crystal	symmetry	theory	conduction-band effective mass [mₑ]
CaHg2SnCl8	#10	ML-r2SCAN+U+rVV10	0.9